# Neural-network predictions for materials that may not exist

Q: What does ML-G0W0 with spin-orbit coupling give for Zn₂PbBPO₇ (space group Pc)?
A: The estimated band gap is 5.78 eV.

Task: estimate the ML-DD-RSH-CAM with spin-orbit coupling result for TlIn₅S₆ (thallium indium sulfide) (space group P2₁/m).
Answer: estimated band gap 1.85 eV

Task: estimate the ML-GW (G0W0@r²SCAN) result for Ba₂Ta₂O₇ (barium tantalum oxide) (space group Fd3̄m).
Answer: estimated band gap 3.57 eV

Q: What does ML-HSE06 give for SrAm₇V₄O₈ (strontium americium vanadium oxide) (space group I4/mmm)?
A: The estimated band gap is 0.00 eV.

Q: What does ML-HSE06 give for Ir₂MoO₇ (iridium molybdenum oxide) (space group P1̄)?
A: The estimated band gap is 0.04 eV.

Q: What does ML-G0W0 with spin-orbit coupling give for Sr₇Ta₂O₁₂ (strontium tantalum oxide) (space group P2₁/c)?
A: The estimated band gap is 5.93 eV.

Task: estimate the ML-HSE06 result for WLaSrLiO₆ (space group P4₂/nnm).
Answer: estimated band gap 4.48 eV

Q: What does ML-HSE06 give for ordered CaTe₀.₈Se₀.₂ (space group Cmce)?
A: The estimated band gap is 2.25 eV.

Q: What does ML-HSE06 give for CoAl₃O₆ (cobalt aluminum oxide) (space group R32)?
A: The estimated band gap is 4.58 eV.

Q: What does ML-HSE06 give for Ba₂LaInO₅ (barium lanthanum indium oxide) (space group Cmc2₁)?
A: The estimated band gap is 3.83 eV.

Q: What does ML-HSE06 give for Al₆MgSiAs₈ (space group P4̄2m)?
A: The estimated band gap is 1.74 eV.

Task: estimate the ML-HSE06 result for ZnIrAlF₆ (zinc iridium aluminum fluoride) (space group R3m).
Answer: estimated band gap 3.43 eV

Task: estimate the ML-HSE06 result for Cu₂Th₂O₇ (copper thorium oxide) (space group Fd3̄m).
Answer: estimated band gap 1.42 eV

Q: What does ML-HSE06 give for YNiSb (yttrium nickel antimonide) (space group F4̄3m)?
A: The estimated band gap is 0.49 eV.

Q: What does ML-HSE06 give for C₁₄H₁₄O₂Se (space group P1̄)?
A: The estimated band gap is 3.75 eV.

Q: What does ML-HSE06 give for Ba₂RhP (barium rhodium phosphide) (space group Amm2)?
A: The estimated band gap is 0.00 eV.

Task: estimate the ML-HSE06 result for ZnSnGa₂S₆ (zinc tin gallium sulfide) (space group R3̄).
Answer: estimated band gap 1.91 eV

Task: estimate the ML-HSE06 result for RbScZr₂O₆ (rubidium scandium zirconium oxide) (space group P3̄1m).
Answer: estimated band gap 5.93 eV

Task: estimate the ML-HSE06 result for Li₂TeI₆ (space group R3̄).
Answer: estimated band gap 2.54 eV

Q: What does ML-HSE06 give for BaAg₂HfS₄ (barium silver hafnium sulfide) (space group I222)?
A: The estimated band gap is 1.72 eV.

Task: estimate the ML-HSE06 result for Na2HgCd3Al2Te8 (space group P1).
Answer: estimated band gap 2.06 eV

Q: What does ML-HSE06 give for AsCoIrGe2 (space group I-4m2)?
A: The estimated band gap is 0.00 eV.

Task: estimate the ML-HSE06 result for AgPmTe₂ (silver promethium telluride) (space group P3m1) (remark: 4f levels left out).
Answer: estimated band gap 1.69 eV

Task: estimate the ML-HSE06 result for NiPd4Cu3 (space group R-3m).
Answer: estimated band gap 0.00 eV

Task: estimate the ML-GW (G0W0@r²SCAN) result for Zn₇Sb₂O₁₂ (space group C2/c).
Answer: estimated band gap 3.21 eV

Q: What does ML-G0W0 with spin-orbit coupling give for RuHgZn₂Cs₄O₇ (space group Cc)?
A: The estimated band gap is 2.31 eV.

Q: What does ML-HSE06 give for Cs2SrSnTe2Po2 (space group Fmm2)?
A: The estimated band gap is 1.35 eV.

Task: estimate the ML-HSE06 result for SrCaMnSe₃ (strontium calcium manganese selenide) (space group Cmcm).
Answer: estimated band gap 2.79 eV

Q: What does ML-QSGW give for C₂₀H₂₆Cl₄F₂N₈P₄ (space group P1̄)?
A: The estimated band gap is 7.16 eV.

Q: What does ML-HSE06 give for Cs₃K₂PuF₉ (cesium potassium plutonium fluoride) (space group P3̄m1)?
A: The estimated band gap is 3.83 eV.

Q: What does ML-DD-RSH-CAM with spin-orbit coupling give for BiCd₂VO₆ (bismuth cadmium vanadium oxide) (space group P1̄)?
A: The estimated band gap is 4.63 eV.

Task: estimate the ML-HSE06 result for AgHg₂InTe₄ (silver mercury indium telluride) (space group I4̄2m).
Answer: estimated band gap 0.45 eV